GaAs (001)/Sc3In interface by ML-DFT (r2SCAN) -> interfacial energy -1.63 J/m2
InGaP2 (110)/Mo2C interface by ML-DFT (r2SCAN) -> interfacial energy 1.41 J/m2
CdZnTe2 (110)/NbNi3 interface by ML-DFT (r2SCAN) -> interfacial energy 1.14 J/m2
diamond (001)/ErZn12 interface by ML-DFT (r2SCAN) -> interfacial energy 4.02 J/m2
SiGe (001)/YPd3 interface by ML-DFT (r2SCAN) -> interfacial energy -0.01 J/m2
WGe2 on BeTe(001) by ML-DFT (r2SCAN) -> interfacial energy 1.46 J/m2
Si (001)/Nb3Ga2 interface, with interfacial Bi by ML-DFT (r2SCAN) -> interfacial energy 1.16 J/m2
H-terminated diamond (111)/Mo2B interface by ML-DFT (r2SCAN) -> interfacial energy 2.07 J/m2
AlN (10-10)/HfB2 interface by ML-DFT (r2SCAN) -> interfacial energy 3.12 J/m2
Ge (110)/Cr3Ga interface by ML-DFT (r2SCAN) -> interfacial energy 1.49 J/m2
InAs (110)/Fe interface by ML-DFT (r2SCAN) -> interfacial energy 3.24 J/m2
Ge (111)/NiSi interface by ML-DFT (r2SCAN) -> interfacial energy 1.12 J/m2
H-terminated diamond (111)/GdB6 interface by ML-DFT (r2SCAN) -> interfacial energy 0.66 J/m2
Cd2SeTe (001)/HfPd3 interface by ML-DFT (r2SCAN) -> interfacial energy 1.03 J/m2
Ge (110)/RuGa interface by ML-DFT (r2SCAN) -> interfacial energy 0.62 J/m2
Si (110)/Mo2N interface, with interfacial Ge by ML-DFT (r2SCAN) -> interfacial energy 0.96 J/m2
6H-SiC (0001)/PdSi interface by ML-DFT (r2SCAN) -> interfacial energy 1.59 J/m2
HfCo2 on CdZnTe2(001) by ML-DFT (r2SCAN) -> interfacial energy 0.94 J/m2
AlGaN2 (000-1)/NiGe interface by ML-DFT (r2SCAN) -> interfacial energy 2.03 J/m2
Pb on AlAs(001) by ML-DFT (r2SCAN) -> interfacial energy 0.72 J/m2
InP (110)/ZrGa2 interface by ML-DFT (r2SCAN) -> interfacial energy 0.63 J/m2
RhO2 on 4H-SiC(0001) by ML-DFT (r2SCAN) -> interfacial energy -4.72 J/m2
AlN (10-10)/InBi interface by ML-DFT (r2SCAN) -> interfacial energy 2.06 J/m2
CdSe (10-10)/HfN interface by ML-DFT (r2SCAN) -> interfacial energy 0.63 J/m2
SiGe (001)/YPb2 interface by ML-DFT (r2SCAN) -> interfacial energy 0.24 J/m2
ZrPt3 on AlSb(001) by ML-DFT (r2SCAN) -> interfacial energy 0.30 J/m2
InAlAs2 (001)/YS interface by ML-DFT (r2SCAN) -> interfacial energy 0.14 J/m2
Ga2AsP (001)/Sc3In interface by ML-DFT (r2SCAN) -> interfacial energy -1.66 J/m2
InGaP2 (001)/TiNi3 interface by ML-DFT (r2SCAN) -> interfacial energy 0.63 J/m2
Er5Si3 on AlN(000-1) by ML-DFT (r2SCAN) -> interfacial energy 1.57 J/m2
β-Ga2O3 (001)/ZrPd3 interface by ML-DFT (r2SCAN) -> interfacial energy 0.49 J/m2
c-BN (001)/HfNi2Si2 interface by ML-DFT (r2SCAN) -> interfacial energy 3.48 J/m2